Output of a DFT surrogate

[ML-r2SCAN+rVV10] amorphous Cu8Al5Te87 (remark: a learned potential made the glass): Young's modulus E = 21.4 GPa
[ML-DFT (r2SCAN)] a-Co–Fe–W–B (44 at.% Co, 23 at.% Fe, 22 at.% W and 11 at.% B) (remark: a learned potential made the glass; the modulus is about 15% above a fully relaxed glass's): Young's modulus E = 185 GPa
[ML-r2SCAN+rVV10] amorphous B29Se34Nb21As16 (remark: a learned potential made the glass): Young's modulus E = 60 GPa
[ML-r2SCAN+rVV10] non-crystalline Zn–Mg–Te (29 at.% Zn, 11 at.% Mg and 60 at.% Te) (remark: a learned potential made the glass): Young's modulus E = 30.9 GPa
[ML-r2SCAN+rVV10] amorphous W65Zr23Hf12 oxide (remark: a learned potential made the glass): Young's modulus E = 50.5 GPa
[ML-r2SCAN+rVV10] non-crystalline LuSiScOx (Lu:Si:Sc = 66:26:8) (remark: a learned potential made the glass): Young's modulus E = 109 GPa
[ML-DFT (r2SCAN)] a-Fe–Co–Zr (80 at.% Fe, 14 at.% Co and 6 at.% Zr) (remark: a learned potential made the glass; the modulus is about 15% above a fully relaxed glass's): Young's modulus E = 144 GPa
[ML-r2SCAN+rVV10] non-crystalline TeNbGeOx (Te:Nb:Ge = 61:35:4) (remark: a learned potential made the glass): Young's modulus E = 55 GPa